Estimated by a model fitted to DFT

- Pm-3m LaPb3(111) on P63/mmc YSF(0001): surrogate r2SCAN+rVV10 (remark: this method failed a lab check: work of separation) W_sep 0.6 J/m²
- Pm-3m CoGa(110)/C2/c SrGa4O7(001): surrogate r2SCAN+rVV10 (remark: this method failed a lab check: work of separation) W_sep 1.4 J/m²
- Fd-3m CoCr2O4(100)/P4/nmm BiOF(001): surrogate r2SCAN+rVV10 W_sep 1 J/m²
- film of Be(0001) on KBr(001): surrogate r2SCAN+rVV10 (remark: this method failed a lab check: a work of adhesion's change between two substrates) W_sep 0.3 J/m²